Machine-learning estimates, not calculations

According to estimated HSE06, the Zn(Si)–In(Si) center in c-Si (remark: shallow levels aren't counted) has a transition level above valence band (0/-1) of 0.51 eV.